ML-r2SCAN gives rhenium in contact with a-HfSiO4 (remark: a learned potential made the glass) an unrelaxed interfacial separation energy per unit area of 1.52 J/m2.

ML-r2SCAN predicts that IrOs in contact with a-HfO2 (remark: a learned potential made the glass) has an unrelaxed interfacial separation energy per unit area of 2.15 J/m2.

ML-r2SCAN gives crystalline VWN2 on amorphous Al2O3 (remark: a learned potential made the glass) an unrelaxed interfacial separation energy per unit area of 1.59 J/m2.

ML-r2SCAN gives crystalline rhenium in contact with a-HfSiO4 (remark: a learned potential made the glass) an unrelaxed interfacial separation energy per unit area of 1.24 J/m2.